{"compound": "Y2Ge3O9", "space_group": "P63/m", "method": "ML-DFT-r2SCAN", "predicted energy gap [eV]": 4.47}
{"compound": "BaMg15In3BIr", "space_group": "Pmma", "method": "ML-DFT-r2SCAN", "predicted energy gap [eV]": 0.00}
{"compound": "NpFrO3", "space_group": "P4/mbm", "method": "ML-DFT-r2SCAN", "predicted energy gap [eV]": 0.70}
{"compound": "MgBe3", "space_group": "Pm-3m", "method": "ML-rev-vdW-DF2", "predicted energy gap [eV]": 0.00}